These calculated values have been blurred a little, so none is exact.

If approximate HSE06 is used for a complex of a Ta-for-Hf substitution and a F-for-O substitution in ordered Hf0.5Zr0.5O2 (Pc, #7, atomically ordered alloy), the resulting complex binding energy (neutral pair from neutral constituents, > 0 is attractive) is 0.38 eV.
Our approximate r2SCAN estimate of the highest solute-jump saddle-point energy E_sp for diffusion of N-site S via N vacancies in β-silicon nitride (q = +2) is 5.0 eV.
System: NbNi3 on AlGaAs2(110) (remark: this method failed its lab check); functional: approximate r2SCAN with HSE06 band edges; Schottky barrier height for electrons: about 1.01 eV.
According to approximate r2SCAN, the energy of segregation to the interface from within In0.5Ga0.5As for nitrogen sitting on arsenic or phosphorus sites where the In0.5Ga0.5As layer meets the underlying InP(001) (incorporated dose: 0.72x10^14 at/cm2) equals -0.1 eV.
According to approximate r2SCAN, the complex binding energy (N_O^- + Si_Ge^0 → (N_O–Si_Ge)^-, > 0 is attractive) for a complex of a Si-for-Ge substitution and a N-for-O substitution in hexagonal germania equals -0.3 eV.
For the aluminum antimonide/Hg0.0625Mg0.9375Se0.8125Te0.1875 heterojunction, (110) orientation, at the in-plane lattice constant of InAs, the VBM of AlSb relative to Hg0.0625Mg0.9375Se0.8125Te0.1875 expected from approximate HSE06 + SOC is 2.14 eV.
In this work, the partition energy in In0.25Ga0.75N relative to GaN for As in place of N at the interface of In0.25Ga0.75N on GaN(0001) (2.85×10¹⁴ per cm²) at the approximate r2SCAN level is -0.32 eV.
Estimated metastable charge-state transition level (2-/3-) referenced to the VBM for a complex of a C-for-O substitution and a C-for-O substitution in ordered Hf0.5Zr0.5O2 (Pc, #7, atomically ordered alloy) (remark: a level of C_O–C_O may be missing) (approximate HSE06): 6.16 eV.
Next is a complex of a S-for-O substitution and a Ca-for-Hf substitution in monoclinic hafnia (P21/c, #14), where approximate HSE06 puts the metastable charge-state transition level (0/-) under the CBM at about 2.45 eV.
We consider the In0.75Al0.1875Ga0.0625As0.5P0.5/indium phosphide heterojunction, (001) orientation, at the in-plane lattice constant of InP, for which the approximate HSE06 + SOC VBM of In0.75Al0.1875Ga0.0625As0.5P0.5 relative to InP is about 0.1 eV.
With exchange and correlation described by approximate r2SCAN, the ΔG_seg at grain boundaries for a solid solution of iron in nickel at a temperature of 600 K is 0.08 eV.
Using approximate r2SCAN, we find that the ΔE relative to the closest pair (lowest found, q = -2, d = 3.8 Å) for Li on Be's site next to Li on Be's site in wurtzite BeO (P63mc) is -0.49 eV.
Approximate r2SCAN | a film of CuTc on a-SiO2 (remark: a learned potential made the glass) | rigid work of separation | 1.28 J/m2
The table lists the approximate r2SCAN upper limit on E_mig for 3D diffusion for Cl_i diffusion in zircon-type ZrSiO4 (q = +1) as 0.52 eV.
With approximate r2SCAN, the E(Si site, bulk Si0.75Ge0.25) − E(main interface site) for Pb substituting for Ge or Si at the Si/Si0.75Ge0.25(001) interface (incorporated dose: 1.66x10^14 at/cm2) (remark: the alloy is an ordered stand-in) is 0.0 eV.
